Predictions of a model fitted to DFT for known or invented materials (not first-principles results)

Within ML-r2SCAN, Au2 In2 Mg3 Sb1 Si2 in P4mm is found to have an interband ε2 (5 eV) of 5.30.
Mg2 Pd2 Zn2 Zr1 in R3̄m was studied in ML-r2SCAN, where its interband ε2 (5 eV) equals 6.54.
C3 La6 Ni3 Si6 Zr2 in P4/mmm was studied in ML-r2SCAN, where its interband ε2 (5 eV) equals 8.37.
Within ML-r2SCAN, Hf3Zr3Zn4P4Ru8 in Immm is found to have an interband ε2 (5 eV) of 10.5.
In1 Rh14 Sc1 in P4/mmm was studied in ML-r2SCAN, where its interband ε2 (5 eV) equals 5.75.
Within ML-r2SCAN, F1 Ni5 Si5 V5 in P4/mmm is found to have an interband ε2 (5 eV) of 9.2.
Within ML-r2SCAN+rVV10, As3 O2 Zn7 in Cm is found to have an interband ε2 (5 eV) of 10.0.
Within ML-r2SCAN, Ge2 S1 Sc2 Se1 in P4/mmm is found to have an interband ε2 (5 eV) of 9.0.
Within ML-r2SCAN+rVV10, As1 Sn1 Te1 in P4/nmm is found to have an interband ε2 (5 eV) of 4.51.
Within ML-r2SCAN, Ir3 Sn2 Ti2 in C2/m is found to have an interband ε2 (5 eV) of 12.3.
HgTaSe3 in Pmmm was studied in ML-r2SCAN, where its interband ε2 (5 eV) equals 10.0.
Within ML-r2SCAN, As1 Ba2 Mg8 in Amm2 is found to have an interband ε2 (5 eV) of 2.19.
C1 La2 Rh1 Sb1 in P4/mmm was studied in ML-r2SCAN, where its interband ε2 (5 eV) equals 8.12.
Mg1 N4 P4 Sc4 Zn1 Zr2 in R3̄m was studied in ML-r2SCAN, where its interband ε2 (5 eV) equals 8.8.
Within ML-r2SCAN, Ba3PtGe4 in Pm is found to have an interband ε2 (5 eV) of 6.94.
O1 Pd2 in C2/m was studied in ML-r2SCAN+rVV10, where its interband ε2 (5 eV) equals 5.64.